Neural-network predictions (not calculations)

Task: estimate the ML model of a dielectric-dependent hybrid + spin-orbit coupling result for the Sr0.5Pb0.5Zr0.25Ti0.75O3–PbGe0.75Ti0.25O3 heterointerface grown on Ca0.5Pb0.5HfO3(001) (remark: this method failed a lab check).
Answer: valence band offset E_v(first layer) − E_v(second layer) -0.03 eV

Q: What does an ML model of a dielectric-dependent hybrid + spin-orbit coupling give for the BaSnO3–BaTi0.75Sn0.25O3 heterointerface grown on Sr0.5Pb0.5Hf0.5Ti0.5O3(001) (remark: this method failed a lab check)?
A: The valence band offset E_v(first layer) − E_v(second layer) is -0.59 eV.

Q: What does an ML model of a dielectric-dependent hybrid + spin-orbit coupling give for the KNb0.75Ta0.25O3–NaTaO3 heterointerface grown on AgTaO3(001) (remark: this method failed a lab check)?
A: The valence band offset E_v(first layer) − E_v(second layer) is 0.25 eV.

Q: What does an ML model of a dielectric-dependent hybrid + spin-orbit coupling give for LaAl0.5In0.5O3/Sr0.5Pb0.5TiO3 on BaSnO3(001) (remark: this method failed a lab check)?
A: The valence band offset E_v(first layer) − E_v(second layer) is -0.85 eV.

Task: estimate the ML model of a dielectric-dependent hybrid + spin-orbit coupling result for the K0.5Na0.5Nb0.5Sb0.5O3–CaSnO3 heterointerface grown on PbHf0.5Ti0.5O3(001) (remark: this method failed a lab check).
Answer: valence band offset E_v(first layer) − E_v(second layer) 0.41 eV

Task: estimate the ML model of a dielectric-dependent hybrid + spin-orbit coupling result for the LaIn0.25Sc0.75O3–SrHf0.75Zr0.25O3 heterointerface grown on LaLu0.75Y0.25O3(001) (remark: this method failed a lab check).
Answer: valence band offset E_v(first layer) − E_v(second layer) 0.50 eV

Task: estimate the ML model of a dielectric-dependent hybrid + spin-orbit coupling result for the β-Al0.75In0.5Ga0.75O3–β-Ga2O3 heterointerface grown on β-AlIn0.5Ga0.5O3(010) (remark: this method failed a lab check).
Answer: valence band offset E_v(first layer) − E_v(second layer) 0.00 eV

Task: estimate the ML model of a dielectric-dependent hybrid + spin-orbit coupling result for the SrHfO3–NaSbO3 heterointerface grown on SrTiO3(001) (remark: this method failed a lab check).
Answer: valence band offset E_v(first layer) − E_v(second layer) 0.44 eV